Calculated results with some random noise added

approximate HSE06 predicts that the (Y_Hf–H_i) defect complex in HfSiO4 in I41/amd, no. 141 has a complex binding energy (positive means attraction) for Y_Hf (q = -1) + H_i (q = +1) -> (Y_Hf–H_i) (q = 0) of 0.41 eV.
approximate HSE06 gives the (N_O–Si_Hf) defect complex in polar orthorhombic HfO2 in Pca21, no. 29 (remark: some electrons of N_O–Si_Hf(-3) may be the host's own) a complex binding energy (positive means attraction) for N_O (q = -1) + Si_Hf (q = -2) -> (N_O–Si_Hf) (q = -3) of -0.68 eV.
approximate HSE06 predicts that the (C_Ga–S_N) defect complex in GaN has a complex binding energy (positive means attraction) for C_Ga (q = +1) + S_N (q = +1) + e⁻ -> (C_Ga–S_N) (q = +1) of 0.95 eV.
approximate HSE06 predicts that the (Ca_Al–Ga_Al) defect complex in corundum (Al2O3) has a complex binding energy (positive means attraction) for Ca_Al (q = +1) + Ga_Al (q = 0) -> (Ca_Al–Ga_Al) (q = +1) of -0.11 eV.
approximate HSE06 predicts that the (Na_Cu–V_Cu) defect complex in cuprite Cu2O has a complex binding energy (positive means attraction) for Na_Cu (q = 0) + V_Cu (q = -1) -> (Na_Cu–V_Cu) (q = -1) of 0.71 eV.
approximate HSE06 predicts that Ga migration by the interstitial mechanism in ZnTe in F-43m (zinc-blende, charge +1) has a 3D migration barrier of 0.53 eV.
approximate HSE06 gives the (Si_Hf–W_Hf) defect complex in ordered Hf0.5Zr0.5O2 in Pc, no. 7 (an ordered alloy) a complex binding energy (positive means attraction) for Si_Hf (q = 0) + W_Hf (q = -1) -> (Si_Hf–W_Hf) (q = -1) of 0.57 eV.
approximate HSE06 predicts that the (Sr_La–Sr_La) defect complex in rhombohedral perovskite AlLaO3 (remark: the host may rearrange around Sr_La–Sr_La(+1)) has a complex binding energy (positive means attraction) for Sr_La (q = 0) + Sr_La (q = +1) -> (Sr_La–Sr_La) (q = +1) of 0.48 eV.
approximate HSE06 gives the (F_O–V_O) defect complex in m-ZrO2 a complex binding energy (positive means attraction) for F_O (q = +1) + V_O (q = -1) -> (F_O–V_O) (q = 0) of 0.26 eV.
approximate HSE06 gives the (Al_Si–Al_Si) defect complex in sinoite (Si2N2O) a (+/0) level relative to the valence band maximum of -0.31 eV.
approximate HSE06 predicts that the (Ge_La–Ge_La) defect complex in A-type La2O3 has a (2+/0) level relative to the valence band maximum of 2.58 eV.
approximate HSE06 gives the (Al_Ga–Al_Zn) defect complex in ZnGaInO4 in P2/m, no. 10 (an ordered alloy) a complex binding energy (positive means attraction) for n-type limit, E_F = E_c of -0.03 eV.